Learned estimates of DFT results for real and hypothetical materials (not simulated directly):

With ML-HSE06, we obtain for Cs2Sn4MnO4(BrO4)(OH)8 in P1 a predicted bandgap of 2.54 eV.
Calculations on NiTe3Ir3(130) surface in I4, #79 with ML-r2SCAN yield a workfunction of 4.62 eV.